These calculated values have been blurred a little, so none is exact.

With exchange and correlation described by approximate r²SCAN+rVV10 with HSE06 band edges, the CBM of RuTe<sub>2</sub> relative to ZnSnSb<sub>2</sub> for a RuTe<sub>2</sub>(100)/ZnSnSb<sub>2</sub>(100) heterostructure is -0.66 eV.
Approximate r²SCAN+rVV10 with HSE06 band edges puts the CBM of PbSe relative to Ag<sub>2</sub>ZnSiS<sub>4</sub> for a PbSe(111)/Ag<sub>2</sub>ZnSiS<sub>4</sub>(010) heterostructure at about -0.9 eV.
Estimated CBM of AgAlS<sub>2</sub> relative to Cu<sub>2</sub>CdGeSe<sub>4</sub> for I-42d AgAlS2(101) on I-42m Cu2CdGeSe4(001) (approximate r²SCAN+rVV10 with HSE06 band edges): 1.9 eV.
The value we adopt for the approximate r²SCAN+rVV10 with HSE06 band edges CBM of Ca<sub>2</sub>SnO<sub>4</sub> relative to MoS<sub>2</sub> of a Ca<sub>2</sub>SnO<sub>4</sub>(010)/rhombohedral MoS<sub>2</sub>(0001) heterostructure is 2.52 eV.
